{"compound": "calcium cadmium sulfide Ca₂CdS₃", "space_group": "P3̄m1", "system": "(101̄2) face", "method": "ML-r2SCAN", "ionization potential [eV]": 5.2}
{"compound": "Cr₂OS₂", "space_group": "C2/m", "system": "(100) face", "method": "ML-r2SCAN+D4", "ionization potential [eV]": 5.8}
{"compound": "titanium dioxide", "space_group": "C2/c", "system": "(110) face", "method": "ML-r2SCAN", "ionization potential [eV]": 8.4}
{"compound": "yttrium indium oxide", "space_group": "Pnma", "system": "(201) face", "method": "ML-r2SCAN", "ionization potential [eV]": 6.0}
{"compound": "cadmium hafnium fluoride CdHfF₆", "space_group": "R3̄", "system": "(0001) face", "method": "ML-r2SCAN+rVV10", "ionization potential [eV]": 9.8}
{"compound": "C₉H₁₃ClN₂O₅", "space_group": "P1̄", "system": "(1̄21) face", "method": "ML-r2SCAN", "ionization potential [eV]": 6.1}
{"compound": "magnesium germanium nitride", "space_group": "Pca2₁", "system": "(110) face", "method": "ML-r2SCAN", "ionization potential [eV]": 4.9}
{"compound": "Ag2ZrCl6", "space_group": "R-3", "system": "(5-4-13) surface", "method": "ML-r2SCAN+rVV10", "ionization potential [eV]": 7.1}
{"compound": "strontium titanium niobium oxide Sr₄Ti₃Nb₂O₁₅", "space_group": "P4̄", "system": "(001) face", "method": "ML-r2SCAN", "ionization potential [eV]": 5.4}
{"compound": "GaGe₃N₅", "space_group": "P1", "system": "(11̄0) face", "method": "ML-r2SCAN", "ionization potential [eV]": 5.7}
{"compound": "Tl₂₄ZrGe₅O₄₈", "space_group": "P2/m", "system": "(101) face", "method": "ML-r2SCAN", "ionization potential [eV]": 6.7}
{"compound": "AgAuTlBS₄", "space_group": "Pc", "system": "(010) face", "method": "ML-r2SCAN+rVV10", "ionization potential [eV]": 5.5}